# Approximate values from a learned model for materials that may not exist

Crystal & Space group & System & Functional & Remark & Result \\
\hline
β-Al0.25In0.25Ga1.5O3/β-AlGaO3 on β-In2O3(010) & - & - & an ML model of a dielectric-dependent hybrid with spin–orbit coupling & this method failed a lab check & Ec(β-AlGaO3) - Ec(β-Al0.25In0.25Ga1.5O3) 0.82 eV \\
BrMn6(As3O10)(As2O7)2 & P21/m & - & ML-r2SCAN+U & - & average electron effective mass 0.50 m₀ \\
potassium erbium double sulfate & P21/m, no. 11 & - & ML-r2SCAN meta-GGA & - & static dielectric constant ε0 6.8 \\
MgZn3Se4 & I-42m, no. 121 & Se-site vacancy & ML-r2SCAN with HSE06 band edges & further charges may be stable & (1-/0) CTL above the VBM 2.58 eV \\
Rb3Li(O2)4 & I4/mmm & Rb migration by the interstitial mechanism, charge: 1, path: the easiest & ML-r2SCAN on a learned potential's paths & - & diffusion barrier 0.32 eV \\
Zr27Sc3Be2CoC4 & Amm2, no. 38 & - & ML-r2SCAN meta-GGA & - & modulus of rigidity 49.1 GPa \\
Sc6Fe2Al & Immm, no. 71 & (010)-oriented surface & ML-r2SCAN meta-GGA & - & vacuum work function 2.96 eV \\
a-O0.42Ge0.32Te0.26 & - & - & ML-r2SCAN+rVV10 & a learned potential made the glass & energy of formation -0.80 eV/atom \\
MgNaSbOS2 & P21/m, no. 11 & (10-1)-oriented surface, from the bulk band edges & ML-r2SCAN meta-GGA & - & IP 5.06 eV \\
Sr2NiRuO6 & P4/mbm & neutral O vacancy, O-rich & ML-DFT (PBEsol) & - & energy of formation 1.35 eV \\
Ca2Ta2O7 & C2/m & F on O's site & ML-HSE06 hybrid DFT & further charges may be stable & (0/1+) CTL above the VBM 4.85 eV \\
amorphous niobium lanthanum hafnium magnesium oxynitride (La/(Nb+La+Hf+Mg) = 0.32, Hf/(Nb+La+Hf+Mg) = 0.26, Mg/(Nb+La+Hf+Mg) = 0.05, N/(N+O) = 0.14) & - & - & ML-r2SCAN meta-GGA & a learned potential made the glass & static dielectric constant 23.3 \\
amorphous silicon scandium tantalum oxynitride (Sc/(Si+Sc+Ta) = 0.32, Ta/(Si+Sc+Ta) = 0.04, N/(N+O) = 0.27) & - & - & an ML model of a learned potential & - & ρ_mass 3.20 g cm⁻³ \\
Li2As4PtAu2 & C2/m, no. 12 & (130)-oriented surface & ML-r2SCAN meta-GGA & - & surface energy per unit area 0.45 J m⁻² \\
GeC & P21/m & - & ML-r2SCAN+rVV10 & - & formation energy per atom 0.18 eV/atom \\
MgGa2SiAs4 & I-42m, no. 121 & P atom occupying a Si lattice site, defect formation energy minimized over growth conditions & ML-r2SCAN with HSE06 band edges & further charges may be stable & midgap formation energy 1.10 eV \\